Rough figures, taken from calculations and perturbed at random

Formula; Space group; Case; Method; Remark; Result
GeO2; P42/mnm; migration of interstitial Mg, rutile, charge +2; approximate r2SCAN; -; kinetic barrier to long-range diffusion (along [0 0 1]) 0.04 eV
HfO2; Pca21; C on the O site paired with a O vacancy carrying total charge -2, polar orthorhombic; approximate r2SCAN; -; rate-limiting migration barrier (along [0 0 1]) 2.81 eV
W; -; Ge_W with a neighbouring V_W, bcc; approximate r2SCAN; -; diffusion barrier (in all three dimensions) 2.81 eV
rhombohedral LiTaO3; -; interstitial N in the +3 charge state; approximate HSE06; -; diffusion barrier (within the (0 0 1) plane) 1.35 eV
SiC; P63mc; Al atom at an interstitial site, q = +1, 4H; approximate r2SCAN; -; migration barrier (within the (0 0 1) plane) 1.19 eV
In2O3; Ia-3; +2 state of Zn atom at an interstitial site, bixbyite; approximate HSE06; -; migration barrier (in all three dimensions) 0.32 eV
Cu2O; Pn-3m; migration of interstitial Li, cuprite, charge +1; approximate HSE06; -; migration barrier (in all three dimensions) 0.51 eV
zinc-blende ZnSe; -; Cu_Zn + V_Zn complex in charge state -3; approximate r2SCAN; The guest and the vacancy have formal charges of one sign, so they may repel, and be kept together only by the definition; migration barrier (in all three dimensions) 1.01 eV
La2O3; -; interstitial Ni in charge state 0, hexagonal; approximate r2SCAN; -; migration energy (within the (0 0 1) plane) 0.79 eV
fluorite-type CoSi2; -; interstitial O atom; approximate r2SCAN; -; migration barrier (in all three dimensions) 1.08 eV
LaAlO3; -; diffusing Sn interstitials [0], rhombohedral; approximate r2SCAN; r2SCAN's barrier changed by -0.60 eV from the smaller supercell to the larger, so it may not be converged in the cell's size; long-range migration barrier (in all three dimensions) 2.13 eV
WS2; P63/mmc; interstitial Sn atoms carrying total charge +2, bulk 2H; approximate r2SCAN; r2SCAN's barrier changed by -0.31 eV from the smaller supercell to the larger, so it may not be converged in the cell's size; migration barrier (within the (0 0 1) plane) 1.88 eV
zinc-blende GaSb; -; diffusing Ag interstitials in charge state +1; approximate r2SCAN; -; migration barrier (in all three dimensions) 0.31 eV
SiO2; P3221; 0 state of the C_O-V_O pair, α-quartz, unpaired electrons: 2; approximate r2SCAN; The r2SCAN search in the smaller supercell gave a path whose top lies 0.2 eV above this path's highest saddle in that same cell; migration energy (in all three dimensions) 4.04 eV
CaF2; Fm-3m; Ti migration by the vacancy mechanism, fluorite-type, on Ca's site, paired with a vacancy of Ca, charge 0; approximate r2SCAN; -; diffusion barrier (in all three dimensions) 1.51 eV
GaN; P63mc; interstitial Na diffusion, wurtzite, charge +1; approximate HSE06; -; diffusion barrier (along [0 0 1]) 2.48 eV
BN; P63/mmc; Cr in interstitial configuration, q = +1, hexagonal, unpaired electrons: 5; approximate r2SCAN; -; migration barrier (within the (0 0 1) plane) 0.27 eV
α-Al2O3; -; P_int, q = -1; approximate r2SCAN; -; migration enthalpy (in all three dimensions) 1.11 eV
Si; Fd-3m; As atom at an interstitial site in the -1 charge state, diamond-cubic; approximate HSE06; -; migration barrier (in all three dimensions) 0.78 eV
orthorhombic Si2N2O; -; Ca atom at an interstitial site [+2]; approximate r2SCAN; -; long-range migration barrier (along [0 0 1]) 0.44 eV
rutile SnO2; -; +3 state of interstitial P atoms; approximate HSE06; At the lowest form or the saddle a carrier is only weakly bound, and spreads over much of the supercell; kinetic barrier to long-range diffusion (along [0 0 1]) 2.34 eV
Pt; Fm-3m; Mg_Pt with a neighbouring V_Pt, fcc; approximate r2SCAN; -; migration energy (in all three dimensions) 0.87 eV
HfZrO4; Pc; +1 state of mobile interstitial Ag, ordered ferroelectric; approximate r2SCAN; -; kinetic barrier to long-range diffusion (along [1 0 0]) 1.78 eV
ZrO2; -; F_i in the +1 charge state, monoclinic; approximate r2SCAN; "The r2SCAN search in 96 sites also met a path whose top is at only about 1.8 eV; The lowest form's or the saddle's largest moves, in the smaller cell and then in HSE06, add up to over 0.8 Å, so HSE06's value is less sure; At the highest saddle the closed shell isn't the lowest electronic state; If the spin changes on the way, to 2 unpaired electrons, the barrier in r2SCAN could be as low as 1.91 eV"; migration barrier (within the (1 0 0) plane) 2.56 eV
AlN; P63mc; migration of interstitial Mo, wurtzite, charge +2, unpaired electrons: 2; approximate r2SCAN; -; migration enthalpy (within the (0 0 1) plane) 2.56 eV
BeO; P63mc; vacancy-mediated F_O (V_O partner) [+3], wurtzite; approximate HSE06; The guest and the vacancy have formal charges of one sign, so they may repel, and be kept together only by the definition; energy barrier for diffusion (excluding formation) (within the (0 0 1) plane) 2.11 eV
zircon, ZrSiO4; -; H on interstitial sites carrying total charge +1; approximate r2SCAN; -; diffusion barrier (along [0 0 1]) 0.12 eV
fcc Rh; -; Mg_Rh bound to a nearest-neighbour Rh vacancy; approximate r2SCAN; -; hopping barrier for long-range diffusion (in all three dimensions) 2.18 eV
Ge; -; O(Ge) diffusing via V(Ge) carrying total charge 0, diamond-cubic; approximate HSE06; At the lowest form or the saddle a carrier is only weakly bound, and spreads over much of the supercell; migration barrier (in all three dimensions) 1.03 eV
Ga2O3; C2/m; +6 state of the interstitial W atom, β-phase; approximate HSE06; "r2SCAN's barrier changed by +0.30 eV from the smaller supercell to the larger, so it may not be converged in the cell's size; The r2SCAN search in 90 sites also met a path whose top is at only about 1.7 eV"; kinetic barrier to long-range diffusion (along [0 1 0]) 2.26 eV
AlAs; -; -1 state of F atom at an interstitial site, zinc-blende; approximate HSE06; -; energy barrier for diffusion (excluding formation) (in all three dimensions) 1.29 eV
InGaZnO4; P2/m; 0 state of the interstitial He atom, ordered crystalline; approximate HSE06; -; migration barrier (along [0 1 0]) 1.34 eV